Output of a DFT surrogate (not calculations)

ML-r2SCAN with HSE06's shift gives glassy Al₀.₄₄Si₀.₂₈Ta₀.₁₉Na₀.₀₉Ox (remark: a learned potential made the glass; this method failed a lab check) a predicted Tauc bandgap Eg of 5.28 eV. ML-r2SCAN+rVV10 with HSE06 band edges gives RuAl(110)/monolayer WSSe (S side down) (remark: this method failed a lab check) a φBn of 0.70 eV. ML-r2SCAN meta-GGA gives a (001)-oriented AgIn₂PS₂ surface [I4̄m2] (from the bulk band edges) an E_vac − E_VBM of 5.35 eV. ML-r2SCAN meta-GGA predicts that the thallium chromium oxide Tl₂Cr₃O₁₂ [Fddd] has an incompressibility of 40.1 GPa.